Estimated by a model fitted to DFT

Calculations on Be on Mo's site next to a vacancy of Mo in bulk 2H-MoS2 with ML-HSE06 (remark: shallow levels aren't counted) yield a transition level for -2/-3 relative to the VBM of 1.24 eV.

Calculations on a complex of an Ag_Zn substitution and a missing Zn atom in wurtzite ZnO (P63mc) with ML-estimated HSE06 yield a defect-pair binding energy for Ag_Zn(0) + v_Zn(0) → Ag_Zn–v_Zn(0) of 0.8 eV.

With ML-HSE06, we obtain for Be on the La site next to substitutional Be on the La sublattice in rhombohedral LaAlO3 a pair binding energy (Be_La(-1) + Be_La(-1) → Be_La–Be_La(-2)) of 0.24 eV.

Calculations on the nearest-neighbour configuration of substitutional Mn on the Al site and a vacant Al site in wurtzite AlN (P63mc) with estimated HSE06 yield a binding energy evaluated at mid-gap of 0.23 eV.

Calculations on a N atom occupying an O site next to an O atom at an interstitial site in α-quartz SiO2 (P3221) with ML-predicted HSE06 (remark: shallow levels aren't counted) yield a +1/0 charge-state transition energy above the VBM of 1.83 eV.

With estimated HSE06, we obtain for N on S's site next to Sn on Zn's site in cubic ZnS (remark: shallow levels aren't counted) an energy of the +1/-1 transition above the valence band top of 2.45 eV.

With ML-estimated HSE06, we obtain for F occupying one O site next to C substituting for O in anatase TiO2 (I41/amd) a pair binding energy (C_O(+1) + F_O(+1) → C_O–F_O(+2)) of 0.08 eV.

With ML-predicted HSE06, we obtain for a complex of substitutional La on the Si sublattice and a H interstitial in orthorhombic Si2N2O a binding energy (positive if they attract) (between neutral defects) of 4.79 eV.